{"compound": "C₁₆H₁₄N₄", "space_group": "P1̄, #2", "method": "ML-r2SCAN+rVV10", "mean electron mass [m_e]": 4.5}
{"compound": "CrMoGe", "space_group": "P2₁/c, #14", "method": "ML-GGA-PBEsol", "shear modulus [GPa]": 95}
{"compound": "TaMoN (001) (P4/nmm)/SmSF (001) (P4/nmm) interface", "method": "ML-r2SCAN+rVV10 with HSE06 band edges", "remark": "this method failed a lab check; 4f levels left out", "electron barrier [eV]": -0.31}
{"compound": "RaHgTe2", "space_group": "I4/mcm", "method": "ML-HSE06+D3", "energy of formation [eV/atom]": -1.07}
{"compound": "MoZr₅Ba₂₄O₃₆(11̄0)", "space_group": "P3̄, #147", "method": "ML-r²SCAN", "surface energy [J/m2]": 0.64}
{"compound": "zirconium", "space_group": "R3̄m, #166", "system": "dilute limit of Ni doping", "method": "ML-r2SCAN+rVV10", "heat of solution from its element [eV]": 0.64}
{"compound": "Pt(001) on Na2O(111) (antifluorite structure)", "method": "ML-r2SCAN+rVV10 with HSE06 band edges", "electron barrier [eV]": 2.57}
{"compound": "Cu₃RuLa₄Ba", "space_group": "P4/nmm, #129", "method": "ML-r²SCAN", "estimated band gap [eV]": 0.00}
{"compound": "a-Mg₁₂.₆Si₁₂.₁Ca₈.₈Al₈.₄O₅₈.₂", "method": "ML-r²SCAN", "remark": "a learned potential made the glass", "formation energy [eV/atom]": -3.07}
{"compound": "Al3Sc(111) on HfO2(001) (tetragonal zirconia structure)", "method": "ML-r2SCAN+rVV10 with HSE06 band edges", "electron barrier [eV]": 1.48}
{"compound": "WPdO₄", "space_group": "P4̄2₁m, #113", "method": "ML-r2SCANh", "electronic permittivity": 6.81}
{"compound": "KSbTeO₆", "space_group": "P3̄1c, #163", "method": "ML-r2SCAN+U and HSE06", "electronic permittivity": 2.87}
{"compound": "P42/mnm SnO2(100) on P63/mmc Ru(0001), fit 2", "method": "ML-r2SCAN+rVV10", "remark": "this method failed a lab check", "work of separation [J/m²]": 2.57}
{"compound": "a-GeTeS (atomic ratio Ge:Te:S = 57:17:26)", "method": "ML-r2SCAN+rVV10", "remark": "a learned potential made the glass", "Young's modulus [GPa]": 39.7}
{"compound": "BaSnO3", "space_group": "Pm-3m", "system": "N on O's site, in the growth that favours it most", "method": "ML-r2SCAN with HSE06 band edges", "remark": "further charges may be stable", "formation energy with Fermi level in mid gap [eV]": 2.81}
{"compound": "AlZnAg₂Ba(110)", "space_group": "Imm2, #44", "method": "ML-r²SCAN", "surface energy [J/m2]": 0.73}
{"compound": "Al4Zn2Cu4Ge3P18", "space_group": "P1", "method": "ML-r²SCAN", "energy of formation [eV/atom]": -0.29}
{"compound": "SrCN₂ (011̄2) (R3̄m)/CdSnP₂ (100) (I4̄2d) stack", "method": "ML-r2SCAN+rVV10 with HSE06 band edges", "valence offset (film less substrate) [eV]": -1.17}
{"compound": "Er₂Pt/GaSb (100)", "method": "ML-r²SCAN", "interface energy [J/m²]": -0.45}
{"compound": "Ga₆N₅", "space_group": "P3m1, #156", "system": "V_Ga migration, path: the easiest", "method": "ML-r2SCAN on a learned potential's paths", "migration barrier [eV]": 1.25}
{"compound": "ZrIr2 on AlGaAs2(001)", "method": "ML-r2SCAN with HSE06 band edges", "remark": "this method failed a lab check", "electron barrier [eV]": 0.72}
{"compound": "SnZr on amorphous HfO2", "method": "ML-r²SCAN", "remark": "a learned potential made the glass; this method failed a lab check", "effective work function [eV]": 3.67}
{"compound": "Al₂AgTlS₄(102)", "space_group": "I4̄, #82", "method": "ML-r2SCAN+rVV10", "surface energy [J/m2]": 0.57}
{"compound": "GeIr₂O₆", "space_group": "Pmma, #51", "method": "ML-r²SCAN", "shear modulus [GPa]": 122}